# Estimates from a network trained on simulations for possibly hypothetical materials (not calculations)

formula  space group  case  functional  result
ZnF$_2$ (zinc(II) fluoride)  Fm$\bar{3}$m, No. 225  (110) slab  ML-r2SCAN meta-GGA  directionally averaged tensile surface stress 1.28 N/m
Cu2 Mg1 Ta1  Fm$\bar{3}$m, No. 225  -  ML-r2SCAN meta-GGA  T$_{vis}$ of a 10 nm film 28.8 %
Au(001) on Ti-ended Ti2SnC(0001) (211 MAX structure)  -  -  ML-r2SCAN+rVV10  interfacial separation 2.14 angstrom
Y2VO4(TaO4)  I-4m2  -  ML-r2SCAN meta-GGA  Fröhlich electron-phonon coupling parameter for holes 5.5
LaScZn2Ga2  P-3m1  -  ML-r2SCAN meta-GGA  single-crystal elastic constant C33 112 GPa
Ga1 In2 Na3 O24 S6  P1, No. 1  -  ML-r2SCAN shifted to the HSE06 gap  predicted absorption edge offset above E$_g$ 0.736 eV
Lu2 O4 S3 Y2  Amm2, No. 38  at a temperature of 300 K  ML-r2SCAN meta-GGA  volumetric heat capacity at constant volume 2.10 MJ/(m³ K)
C4 Cl2 Li3 N1 S1  P2$_1$/c, No. 14  -  ML-r2SCAN + spin-orbit coupling  spin-splitting coefficient α for conduction electrons 0.0000 eV Å